GeHf₂O₈Ti [#82] by ML-HSE06 → static dielectric constant κ 21
F₁₂In₃La [#167] by ML-r2SCAN → static dielectric constant κ 7
AlInLa₆S₆Se₆ [#2] by ML-r2SCAN and r2SCAN+rVV10 → static dielectric constant κ 18
Ag₅Cr₂₀In₃S₄₀Sb₂ [#12] by ML-r2SCAN and PBEsol+U → static dielectric constant κ 17
Ga₂Mg₂O₁₂SiTa₂ [#2] by ML-r2SCAN → static dielectric constant κ 20
(CH8Ge5)(C4Ge5) [P21] by ML-r2SCAN → static dielectric constant κ 7
I₈Na₇ [#12] by ML-r2SCAN+D4 → static dielectric constant κ 8
Rb2NiCl6 [Fm-3m] by ML-r2SCAN+U → static dielectric constant κ 6.0
SrBeP10N18 [Cmcm] by ML-r2SCAN → static dielectric constant κ 9
Bi₂O₉Ra₄ [#2] by ML-HSE06 → static dielectric constant κ 21
BaRe2O8·Cu2O [P-1] by ML-r2SCANh → static dielectric constant κ 7
HfPbS₃ [#161] by ML-r2SCAN → static dielectric constant κ 53
InO₄SrY [#14] by ML-r2SCAN → static dielectric constant κ 16
BBaBiO₄ [#14] by ML-r2SCAN → static dielectric constant κ 16
FeGeLi₂O₄ [#121] by ML-r2SCAN and PBEsol+U → static dielectric constant κ 8
CaK₂O₇Ta₂ [#139] by ML-r2SCAN and r2SCAN+rVV10 → static dielectric constant κ 44